Formula; Method; Minimum interfacial distance [angstrom]
Cs2O(0001) covered by SiO2(100) (P41212); ML-r2SCAN+rVV10; 2.68
R-3m Bi2Te2Se(0001) on Pmn21 Cu3AsS4(010); ML-r2SCAN+rVV10; 3.35
Pm-3m SrZrO3(100) on I-4 Cu2ZnSnS4(100); ML-r2SCAN+rVV10; 2.03
KLaO2(10-14) covered by Pd(110), fit 2; ML-r2SCAN+rVV10; 2.10
PrAlO3(10-14) covered by Bi4Se3(0001), fit 2; ML-r2SCAN+rVV10; 2.93
Mn3Ga(001) covered by TiSi2(010) (Cmcm); ML-r2SCAN+rVV10; 2.45
Cu3Ge(001) covered by ScPt3(110); ML-r2SCAN+rVV10; 2.43
F-43m CdSe(110) on Pnma CaMnO3(001); ML-r2SCAN+rVV10; 2.24
PbTe(100) covered by AgInO2(01-12); ML-r2SCAN+rVV10; 2.46
R-3m KHoS2(0001) on Fdd2 Ba3P4(110); ML-r2SCAN+rVV10; 2.94
SrHg(100) covered by NaAlF4(010), fit 2; ML-r2SCAN+rVV10; 2.67
SiO2(100) (I-42d) covered by YB12(110); ML-r2SCAN+rVV10; 1.37